# Machine-learning estimates for materials that may not exist (not calculations)

According to ML-r²SCAN+rVV10, the CaCu5-type ThIr₅(101̄0)/antifluorite Be₂C(111) interface (remark: this method failed a lab check) has a work per unit area to separate the interface into two free surfaces of 2.36 J/m2.
According to ML-r²SCAN+rVV10, the cubic Ni₃Ge(110)/cubic CaS(100) interface (remark: this method failed a lab check) has a work per unit area to separate the interface into two free surfaces of 1.70 J/m2.
According to ML-r²SCAN+rVV10, F-43m CdS(111)A on I4/mmm Pr2S2Te(103) (remark: this method failed a lab check) has a work per unit area to separate the interface into two free surfaces of 0.88 J/m2.
According to ML-r²SCAN+rVV10, the cubic BaS(100)/tetragonal WO₃(001) interface (remark: this method failed a lab check) has a work per unit area to separate the interface into two free surfaces of 0.43 J/m2.